## Mn2TeIr (Imm2, no. 44)
ML-r2SCAN results
lowest plasma frequency: 1.3 eV

## Zn3Pd4La2 (Pma2, no. 28)
ML-r2SCAN results
unscreened plasma energy of free electrons: 3.2 eV

## SnNa2Rb2O4 (C2/m, no. 12)
ML-HSE06 results
predicted band gap with spin-orbit coupling: 3.5 eV

## SrTa3Sn4Bi7 (P21/c)
ML-r2SCAN+rVV10 results
predicted band gap with spin-orbit coupling: 0.0 eV

## CrPtSe4 (P2/m, no. 10)
ML-r2SCAN+rVV10 results
states at the Fermi level: 0.40 per eV per atom

## Cu3Be3KF14 (I4mm, no. 107)
ML-r2SCAN results
electron mass (in the ab plane): 10 m_e

## C18H13NO (C2/c)
ML-r2SCAN+rVV10 results
volume: 9.4 Å³ per atom

## Rh2CuZn3 (Cmmm)
ML-r2SCAN results
plasmonic quality −ε1/ε2 at 633 nm: 0.2

## BaSr2SnSe4 (Imma)
ML-r2SCAN+rVV10 results
magnetic moment: 0.00 μB per atom

## ZnAg2TeV2O8(10-2) slab (C2/c, no. 15)
ML-r2SCAN+U results
predicted gap at face: 1.8 eV

## YV3Mg (P2_1/m, no. 11)
ML-r2SCAN results
bulk over shear modulus: 2.0

## Ba4Hg7O3F16 (I-4)
ML-r2SCAN results
r2SCAN gap without the coupling: 1.9 eV

## IrCuF6 (P-1, no. 2)
ML-r2SCAN+U results
magnetisation: 0.22 T

## Ir(111) bonded to CuAl2-structured Ta2Si(112)
ML-r2SCAN+rVV10 results
spacing: 1.9 Å

## Ca2NiMnO6 (P312)
ML-r2SCAN+U shifted to the HSE06 gap results
birefringence at long wavelengths: 0.3

## ZrSrNSF (Amm2, no. 38)
ML-r2SCAN results
minimum lattice thermal conductivity: 1.0 W/(m K)